At the ML-r2SCAN meta-GGA level, tetragonal As2O2 (space group P4_2/mnm, no. 136) shows an energy of cohesion of 3.71 eV per atom. According to ML-r2SCAN meta-GGA, cubic Ca24Fe4Ag2Ru3 (space group F-43m, no. 216) has an energy of cohesion of 2.82 eV per atom. According to ML-r²SCAN+rVV10, cubic (PH4)2PdCl6 (space group Fm-3m, no. 225) has an energy of cohesion of 2.85 eV per atom. According to ML-r2SCAN meta-GGA, trigonal La5Ga20Cu12Ag18 (space group P-31m, no. 162) has an energy of cohesion of 3.40 eV per atom. At the ML-r2SCAN meta-GGA level, tetragonal Y2Cu7Pd3Pt3 (space group I-4m2, no. 119) shows an energy of cohesion of 4.81 eV per atom. At the ML-r²SCAN+rVV10 level, Rh3Al2Ge (space group P63/m) shows an energy of cohesion of 5.66 eV per atom. At the ML-r2SCAN meta-GGA level, orthorhombic MgPd2Zn10 (space group Fmmm, no. 69) shows an energy of cohesion of 2.09 eV per atom. At the ML-r2SCAN meta-GGA level, Ir5Au2Pd (space group Pbam) shows an energy of cohesion of 5.63 eV per atom.